Estimated by a model fitted to DFT

{"formula": "P4/mmm BaNb4O6(001) on P-6m2 NbN(10-10)", "xc": "estimated r2SCAN+rVV10", "work of separation [J/m2]": 2.29}
{"formula": "P4₂/mnm CoGa₃(001)/P4/nmm SnO(001) interface", "xc": "estimated r2SCAN+rVV10", "remark": "this method failed a lab check: work of separation", "work of separation [J/m2]": 1.02}
{"formula": "Fm-3m YSe(100) on P6/mmm VB2(10-11)", "xc": "estimated r2SCAN+rVV10", "work of separation [J/m2]": 2.04}
{"formula": "P63/m Ti3Se4(10-10) on Fd-3m ZnAl2S4(110)", "xc": "estimated r2SCAN+rVV10", "remark": "this method failed a lab check: work of separation", "work of separation [J/m2]": 1.13}